Surrogate-model predictions

Crystal & Method & Remark & Work of separation [J/m²] \\
\hline
hexagonal Pr (0001) on orthorhombic Ca$_{3}$SiO (100) & estimated r²SCAN+rVV10 & this method failed a lab check: work of separation & 1.08 \\
rhombohedral GaBO$_{3}$ (10$\bar{1}$1) on cubic RuSi (100) & estimated r²SCAN+rVV10 & - & 1.42 \\
tetragonal Sn (100) on rhombohedral SrNiF$_{6}$ (11$\bar{2}$0) & estimated r²SCAN+rVV10 & this method failed a lab check: work of separation & 1.5 \\
Fm-3m Li2O(111) on Fm-3m CdF2(111) & estimated r²SCAN+rVV10 & - & 0.56 \\